Machine-learning estimates, not calculations

Crystal; Functional; Remark; Work of separation [J m⁻²]
Cmcm YGe3(021) on Cmce Ga(100); ML-r²SCAN+rVV10; -; 1.32
NbIr (101)/LuNbO4 (110) interface; ML-r²SCAN+rVV10; this method failed a lab check: work of separation; 1.96
CaMg2Bi2 (0001)/ilmenite-type CaSnO3 (0001) interface; ML-r²SCAN+rVV10; -; 1
RuO2 (100)/CuAl (11-2) interface; ML-r²SCAN+rVV10; -; 2.76
P63/mmc PtSn(10-10) on Fm-3m Pb(111); ML-r²SCAN+rVV10; -; 1.44
Pm-3m VTc(110) on Pm-3m ScPd3(100); ML-r²SCAN+rVV10; -; 3.99
Fm-3m Pb(110) on Cmce Ga(100); ML-r²SCAN+rVV10; -; 1.04
Pm-3m NdCd(110) on I4/mcm Ir3Si(101); ML-r²SCAN+rVV10; -; 3.75
Be (0001)/MgB2 (10-10) interface; ML-r²SCAN+rVV10; -; 3.39
Os (0001)/Li-terminated γ-LiAlO2-type LiAlO2 (101); ML-r²SCAN+rVV10; this method failed a lab check: a work of adhesion's change between two substrates; 0.89
P63mc Ru7B3(0001) on Fm-3m Co(111); ML-r²SCAN+rVV10; -; 4.67
P4/mmm CuAu(101) on P4/nmm WO3(001); ML-r²SCAN+rVV10; this method failed a lab check: work of separation; 0.61
AlB2-type YSi2 (10-11)/ZnSnO3 (11-20) interface; ML-r²SCAN+rVV10; this method failed a lab check: work of separation; 1.87
WSi2 (110)/Tc (0001) interface; ML-r²SCAN+rVV10; -; 4.85
CuMnAs (001)/AuSn (0001) interface; ML-r²SCAN+rVV10; -; 2.47
NbIr3 (100)/HfSiS (001) interface; ML-r²SCAN+rVV10; -; 2.47
P21/c HfO2(10-1) on Cmmm CdUO4(010); ML-r²SCAN+rVV10; -; 1.2
NiSb (10-11)/Bi2O2Se (101) interface; ML-r²SCAN+rVV10; this method failed a lab check: work of separation; 1.2
PtSb (10-11)/TaAs2 (20-1) interface; ML-r²SCAN+rVV10; -; 1.78
YPt3 (110)/orthorhombic BaTiO3 (100) interface; ML-r²SCAN+rVV10; this method failed a lab check: work of separation; 1.96
TbMg (110)/RbCl (110) interface; ML-r²SCAN+rVV10; this method failed a lab check: work of separation; 0.47
P63mc ZnS(0001)A on P-3m1 Ge2Sb2Te5(0001); ML-r²SCAN+rVV10; -; 0.29
Au (001)/orthorhombic perovskite-type NaTaO3 (120); ML-r²SCAN+rVV10; this method failed a lab check: a work of adhesion's change between two substrates; 0.59
Ba (110)/FeB-type HfSi (210); ML-r²SCAN+rVV10; this method has passed no lab check, and failed one on pairs that react; 1.54